Estimates from a network trained on simulations for known or invented materials.

Formula, Space group, Method, E_f [eV/atom]
Ba24MnV7O48, P1, ML-r2SCAN, -2.86